Estimated by a model fitted to DFT

ML-estimated HSE06 gives a K_i interstitial paired with an O interstitial in baddeleyite (ZrO2) (remark: shallow levels aren't counted) a transition level above valence band (+1/-1) of 2.17 eV.
estimated HSE06 predicts that a nearest-neighbor pair of As on the C site and an Ag_C substitution in 3C-SiC (remark: shallow levels aren't counted) has a +1/0 level, VBM-referenced of 0.93 eV.
ML-predicted HSE06 hybrid DFT gives Sn on Si's site next to interstitial vanadium (V, which isn't a vacancy) in diamond cubic Si (Fd-3m) a binding energy (positive if they attract) (Sn_Si(0) + vanadium_i(+2) → Sn_Si–vanadium_i(+2)) of 0.13 eV.
ML-estimated HSE06 predicts that the first-neighbour pair formed by one Be atom in place of a host Al atom and one W atom in place of a host Al atom in wurtzite AlN (remark: shallow levels aren't counted) has a -1/-2 ionization level above the VBM of 5.41 eV.
ML-HSE06 gives the nearest-neighbour configuration of Te substituting for O and a vacancy on the Si sublattice in α-quartz SiO2 a binding energy (positive if they attract) (Te_O(+1) + v_Si(0) → Te_O–v_Si(+1)) of 8.97 eV.
estimated r2SCAN predicts that Br on interstitial sites in the +3 charge state in HfO2 (monoclinic) has a migration barrier of 2.42 eV.
estimated HSE06 predicts that Mg on Al's site next to interstitial C in theta-Al2O3 (C2/m) has a reaction energy gain for Mg_Al(-1) + C_i(-1) → Mg_Al–C_i(-2) of -0.28 eV.
surrogate r2SCAN gives the He interstitial in Ag (Fm-3m) (fcc) a kinetic barrier to long-range diffusion of 0.11 eV.
estimated HSE06 predicts that one Cu atom in an interstitial position with the O monovacancy as its nearest neighbour in cubic CeO2 has a complex binding energy for total charge +4 of -0.17 eV.
estimated HSE06 gives Fe occupying one Ga site and a single Ta atom replacing Ga on neighbouring sites in wurtzite GaN a complex binding energy for total charge +2 of 0.11 eV.
surrogate HSE06 predicts that a nearest-neighbor pair of a Ni_i interstitial and a copper interstitial in bixbyite In2O3 (remark: shallow levels aren't counted) has a transition level above valence band (+2/+1) of 2.01 eV.
ML-estimated HSE06 gives a single In atom replacing Zr paired with the Si_O substitutional defect at nearest-neighbour distance in Hf0.5Zr0.5O2 in hafnia's polar orthorhombic form, with Hf and Zr in alternate (001) planes a binding energy (positive if they attract) (In_Zr(-1) + Si_O(+6) → In_Zr–Si_O(+5)) of 1.71 eV.